Ca3ScGa3O9 (R-3, No. 148), Sc_Ca + Ca_Sc antisite pair, charge: 0; ML-r²SCAN; defect formation energy E_form of a closely spaced antisite pair: 1.15 eV
ErAu2/germanium (100) Schottky junction; ML-r²SCAN; interface energy: 0.60 J m-2
1L-MoSe2/thallium (10-10) interface; ML-r2SCAN+rVV10 with HSE06 band edges (remark: this method failed a lab check); ΦBn: 0.39 eV
ZnCdSe (Zn fraction 0.875)/In0.1875Al0.8125As0.5625Sb0.4375 heterojunction, coherently strained to (110)-oriented GaAs; ML-HSE06 + spin-orbit coupling (remark: this method failed a lab check); CBO (In0.1875Al0.8125As0.5625Sb0.4375 − Zn0.875Cd0.125Se): 0.04 eV